Formula	Theory	Remark	Shift in threshold voltage [V]
amorphous SiO2/HfO2 with an oxide layer of 75% Ba and 25% Pb	ML-r²SCAN	a learned potential made the glass; this method failed a lab check; the HfO2 is largely crystalline	-1.317